Estimates for ideal, clean interfaces

Crystal, Functional, Remark, Work of separation [J/m²]
cubic Fe4N(100) on top of cubic LuMg(110), ML-estimated r2SCAN+rVV10, -, 2.76
monoclinic Sr2Ru3O10(10-1) on top of PbFCl-type CaHBr(001), ML-estimated r2SCAN+rVV10, this method failed a lab check: work of separation, 0.46
L12 NbRh3(110) on top of hexagonal Pd2Si(10-10), ML-estimated r2SCAN+rVV10, -, 3.91
orthorhombic ZrPtGe(001) on top of tetragonal CdSnP2(101), ML-estimated r2SCAN+rVV10, this method failed a lab check: work of separation, 1.76
Pm-3m NbO(100) on I4/mcm Ta2Ni(110), ML-estimated r2SCAN+rVV10, -, 4.46
Fm-3m Cu(110) on Pm-3m MgPd(110), ML-estimated r2SCAN+rVV10, -, 2.85
monoclinic HfZrO4(001) [ferroelectric hafnia (100)] on top of cubic RbI(100), ML-estimated r2SCAN+rVV10, -, 0.47
rhombohedral Ti8C5(0001) on top of orthorhombic ZnGeN2(100), ML-estimated r2SCAN+rVV10, this method failed a lab check: work of separation, 4.28
C2/m TiO(20-1) on Pm-3m NiAl(110), ML-estimated r2SCAN+rVV10, -, 2.41
hexagonal FeSn(0001) on top of monoclinic TaSb2(001), ML-estimated r2SCAN+rVV10, -, 3.17
rocksaline MgMoN2(10-12) on top of tetragonal CdGeAs2(100), ML-estimated r2SCAN+rVV10, -, 1.15
Cr(110) in contact with WO2(100), ML-estimated r2SCAN+rVV10, "this method has passed no lab check, and failed one on pairs that react", 2.91